Estimates, from a fitted model

ML-estimated melting point [K]:
NiF: 1190
orthorhombic BeTiN2 (Pna21): 2098
cubic SnW3 (Pm-3n): 2384
Er2ReSi2SO12: 1458
Cd3S2Br2: 1012
PF3: 184
TlPt4Br2F11: 706
MgSe2: 1217